a (011)-oriented ScTa2Ru surface (Immm, #71) was studied in ML-RPBE, where its RPBE adsorption energy of Cl equals -2.39 eV.

Within ML-RPBE, the (110) surface of Ga2MnGe (Fm-3m) is found to have a RPBE adsorption energy of H of 0.11 eV.

a (10-10)-oriented CrFe2 surface (P6_3/mmc, #194) was studied in ML-r2SCAN, where its chlorine adsorption energy calculated with the r²SCAN functional equals -2.13 eV.

a (10-10)-oriented Te2S3 surface (P3_221, #154) was studied in ML-RPBE, where its RPBE adsorption energy of C equals 4.27 eV.

The (10-17) surface of Mg2ScNbO6 (R3) was studied in an ML model of the study of adsorption in HSE06 (starting from r2SCAN's structures), where its hydrogen adsorption energy calculated with the HSE06 hybrid functional equals 0.39 eV.

a (107)-oriented Ca2MgTaV2Ni3 surface (I-4m2, #119) was studied in ML-RPBE, where its OH adsorption energy (RPBE) equals -2.00 eV.

Within ML-RPBE, a (001)-oriented Zr2MnGa surface (P4/mmm, #123) is found to have an OH adsorption energy (RPBE) of -1.62 eV.

Within ML-RPBE, a (210)-oriented Y2MgPd4Ge3 surface (P-4m2, #115) is found to have a RPBE adsorption energy of C of 2.92 eV.

Within ML-r2SCAN, the (01-12) surface of Sc2VRu3 (P-3m1) is found to have a nitrogen adsorption energy calculated with the r²SCAN functional of -2.12 eV.

a (101)-oriented ordered Mg0.875Zn0.125SiAg surface (I-4m2, #119) was studied in ML-r2SCAN, where its CO adsorption energy (r2SCAN) equals -0.72 eV.

Within an ML model of the study of adsorption in HSE06+D4 (starting from r2SCAN's structures), the (001) surface of Mg4Zr4Ta2Mo6Ge2C9 (C2/m) is found to have a ΔE_ads of O (HSE06-D4) of -0.73 eV.

Within ML-RPBE, a (103)-oriented NiCo2Ga3 surface (P4/mmm, #123) is found to have a RPBE adsorption energy of N of 0.18 eV.

a (010)-oriented BiAu2W2 surface (Cmc2_1, #36) was studied in ML-RPBE, where its RPBE adsorption energy of H equals 0.26 eV.

Within ML-r2SCAN, the (102) surface plane of copper cadmium germanium selenide (Cu2CdGeSe4) (I-42m, #121) is found to have an oxygen adsorption energy calculated with the r²SCAN functional of 1.64 eV.

Within ML-r2SCAN, a (10-10)-oriented GaIr2O6 surface (P321, #150) is found to have a fluorine adsorption energy calculated with the r²SCAN functional of -0.04 eV.

Within ML-r2SCAN, the (201) surface of TiW2Ir9 (P4/mmm) is found to have a hydrogen adsorption energy calculated with the r²SCAN functional of -0.82 eV.